Estimates, from a fitted model

For each compound: ML-estimated band gap [eV]; ML-estimated melting temperature [kelvin]; ML-estimated formation enthalpy [eV/atom]; ML-estimated thermal conductivity [W/m·K]; ML-estimated relative permittivity
K0.97Rb0.03NdW2O8 = 4.3 1585 -2.7 2.55 12.5
Al0.3In0.7N = 2.0 1862 -0.53 21.8 11.1
NaGaSe2 = 2.9 1042 -1.0 1.62 11.9
NiNb3O6 = 0.58 1778 -2.4 3.25 21.4
Sr3SbPO3 = 1.7 1646 -2.4 1.46 13.8
AgPO = 2.0 977 -0.9 1.41 9.7
Ca0.97Zn0.03Ga4O7 = 4.8 1943 -2.5 5.2 9.8
VNdCl5O16 = 4.0 480 -0.67 1.57 6.6